These notes report only estimates from a machine-learned model of what the named methods would give, not calculations or measurements. Some random noise has been added.

The table lists the surrogate hybrid DFT (HSE06) association energy (neutral defects, > 0 is attractive) for a pair made of interstitial Zn and O-site N (Zn_{i}–N_{O}) in quartz (silica) (#154) as 5.49 eV.
Surrogate r²SCAN+rVV10 relaxed work of separation for TiN(001) on polar orthorhombic hafnia-type ZrO<sub>2</sub>(210) with 7.8 atoms/nm² of carbon between them (remark: this method failed a lab check: a work of adhesion's change between two substrates): about 0.9 J/m^2.
According to surrogate hybrid DFT (HSE06), the pairing energy (neutral defects, positive means attraction) for Zn on Ge's site next to interstitial Al in zinc-blende SiGe (F-43m, an ordered alloy) equals 2.68 eV.
The total binding energy for a dopant-vacancy complex of composition Bi2Sb2V in diamond cubic silicon (remark: all defects neutral), according to surrogate hybrid DFT (HSE06), is 6.88 eV.
In surrogate r²SCAN+rVV10, the work of separation associated with an interface holding manganese at a coverage of 0.36 ML between Au(001) and V-terminated VB<sub>2</sub>(0001) (remark: this method has passed no lab check, and failed one on pairs that react) is about 3.92 J/m^2.
Estimated binding energy (positive if they attract) (between neutral defects) for the B–S complex (B_i–S_i) in Si (surrogate hybrid DFT (HSE06)): about 2.5 eV.
